Surrogate-model predictions

Task: estimate the surrogate r2SCAN+rVV10 result for a film of cubic LaPd₃(110) on tetragonal CdGeAs₂(110) (remark: this method failed a lab check: work of separation).
Answer: work of separation 2.2 J/m²

Task: estimate the surrogate r2SCAN+rVV10 result for Sr(001) on Ti-ended Ti2AlN(0001) (211 MAX structure) (remark: this method has passed no lab check, and failed one on pairs that react).
Answer: work of separation 1.8 J/m²

Q: What does surrogate r2SCAN+rVV10 give for a film of hexagonal GaN(101̄0) on trigonal CaZn₂As₂(101̄1)?
A: The work of separation is 1.1 J/m².

Q: What does surrogate r2SCAN+rVV10 give for a film of hexagonal Ti₂GaC(0001) on orthorhombic Zr₃AlN(001)?
A: The work of separation is 3.6 J/m².

Task: estimate the surrogate r2SCAN+rVV10 result for a film of cubic TmIn₃(110) on orthorhombic BaAg₂(112).
Answer: work of separation 1.7 J/m²

Q: What does surrogate r2SCAN+rVV10 give for a film of orthorhombic Ca₂SiO₄(100) on rhombohedral RbHoSe₂(101̄1)?
A: The work of separation is 0.8 J/m².

Q: What does surrogate r2SCAN+rVV10 give for Pm-3m LuPd(100) on Fm-3m LiCl(100) (remark: this method failed a lab check: work of separation)?
A: The work of separation is 0.5 J/m².

Task: estimate the surrogate r2SCAN+rVV10 result for a film of cubic NdPt₂(100) on tetragonal Mo₂N(001).
Answer: work of separation 2.9 J/m²

Task: estimate the surrogate r2SCAN+rVV10 result for R-3m Sb(0001) on I-42d CuGaS2(110) (remark: this method failed a lab check: work of separation).
Answer: work of separation 0.4 J/m²

Task: estimate the surrogate r2SCAN+rVV10 result for Pnma NiGe(101) on P63/mmc Ru(0001).
Answer: work of separation 4 J/m²

Task: estimate the surrogate r2SCAN+rVV10 result for a film of monoclinic Ba₂Bi₂O₅(101̄) on trigonal SrZn₂As₂(0001).
Answer: work of separation 0.8 J/m²

Task: estimate the surrogate r2SCAN+rVV10 result for a film of cubic TmAu(100) on tetragonal TiAlN₂(001) [rock salt (100)].
Answer: work of separation 2.4 J/m²

Q: What does surrogate r2SCAN+rVV10 give for Cmcm Ca3VN3(010) on P3121 AlPO4(0001)?
A: The work of separation is 2.3 J/m².

Q: What does surrogate r2SCAN+rVV10 give for a film of hexagonal RhTe(101̄0) on cubic Li₃Sb(110) (remark: this method failed a lab check: work of separation)?
A: The work of separation is 0.8 J/m².

Q: What does surrogate r2SCAN+rVV10 give for P6/mmm ScB2(11-20) on R-3 MnTiO3(01-12) (remark: this method failed a lab check: work of separation)?
A: The work of separation is 2.4 J/m².

Q: What does surrogate r2SCAN+rVV10 give for CuAu(101) on LiGaO2(100) (β-NaFeO2 structure) (remark: this method failed a lab check: a work of adhesion's change between two substrates)?
A: The work of separation is 1.4 J/m².